Output of a DFT surrogate for real and hypothetical materials (not simulated directly).

We ran ML-DD-RSH-CAM on Sb_Sn in Sn7GeO16 [Immm, no. 71] (remark: further charges may be stable) and found that its (+1/0) donor level above the valence band is 4.1 eV.

We ran ML-hybrid DFT (HSE06) on BaMgWF7 [P21/c, no. 14] and found that its predicted electronic band gap is 3.8 eV.

We ran ML-r2SCAN with HSE06 band edges on Cs_Ba in BaCu6Ge2S8 [Pbcm, no. 57] (under the most favorable growth conditions for the defect) (remark: further charges may be stable) and found that its defect formation enthalpy with the Fermi energy at midgap is 0.1 eV.

When the Mg0.125Zn0.875O/Al0.375Ga0.625N heterojunction on a (0001) Al0.25Ga0.75N substrate is calculated with ML-HSE06 with spin–orbit coupling (remark: this method failed a lab check), the conduction band offset ΔE_c (positive if lower in Mg0.125Zn0.875O) is 0.6 eV.

We ran ML-hybrid DFT (HSE06) on interstitial H in Cd2OSe [I-42d] (remark: further charges may be stable) and found that its (+1/0) donor level above the valence band is 0.8 eV.

We ran ML-DFT (r2SCAN) on the (114) surface of TaNb12Mn3 [Pmmm] and found that its work function is 4.1 eV.

We ran ML-r2SCAN with HSE06 band edges on RuGa on InAlAs2(001) (remark: this method failed a lab check) and found that its Schottky barrier to the conduction band is 0.6 eV.

When a potassium hydride (100) (Fm-3m)/Mg2NF(10-14) (R-3m) stack is calculated with ML-r2SCAN+rVV10 with HSE06 band edges, the valence band offset ΔE_v (positive if lower in Mg2NF) is -1.4 eV.